Within ML-r2SCAN, monoclinic La2N3Zr2 (C2/m, #12) is found to have a predicted electronic band gap of 0.00 eV.
Within ML-r2SCAN, Y solute in Mo at 450 K is found to have a grain-boundary segregation free energy ΔG_seg of -1.46 eV.
Within ML-r2SCAN, rhombohedral F6Na3Sc (R3, #146) (temperature: 300) is found to have an isotropic average of the lattice thermal conductivity tensor at room temperature without isotopic disorder (phonon Boltzmann equation, r2SCAN meta-GGA) of 2.14 W/m·K.
Within ML-r2SCAN, SnPO4 (C2/m) is found to have a predicted electronic band gap of 3.83 eV.
orthorhombic GeHfNa2O5 (Cmc2_1, #36) was studied in ML-r2SCAN+rVV10, where its effective mass of a hole (m*h) equals 2.81 m_e.
Within ML-r2SCAN+rVV10 with HSE06 band edges, orthorhombic BaTiO3 (010) with a CaCN2 (01-12) overlayer is found to have a VBO (film − the substrate) of 1.24 eV.
Within ML-r2SCAN with HSE06's shift, non-crystalline Bi0.44Se0.29W0.27 (remark: a learned potential made the glass; this method failed a lab check) is found to have a predicted Tauc optical gap of 1.30 eV.
Within ML-r2SCAN+rVV10, monoclinic C10H12Br2O4 (P2_1/c, #14) is found to have a predicted electronic band gap of 3.16 eV.
Within ML-r2SCAN with HSE06 band edges, a N_O center in tetragonal BaCu2O2 (I4_1/amd, #141) (remark: further charges may be stable) is found to have an E(−/0) - E_VBM of 1.36 eV.
Within ML-r2SCAN, rhombohedral Ga2O6SrZr (R-3, #148) is found to have an effective mass of a hole (m*h) of 3.4 m_e.
orthorhombic CdHg2K2S4 (Pbcn, #60) (temperature: 300) was studied in ML-r2SCAN+rVV10, where its isotropic average of the lattice thermal conductivity tensor at room temperature without isotopic disorder (phonon Boltzmann equation, r2SCAN meta-GGA) equals 0.62 W/m·K.
amorphous Lu0.6Hf0.4O1.24N0.31 on a Ge7Sn substrate was studied in ML-r2SCAN with hybrid band edges (remark: a learned potential made the glass; this method failed a lab check), where its CBO (insulator − the semiconductor) equals 2.81 eV.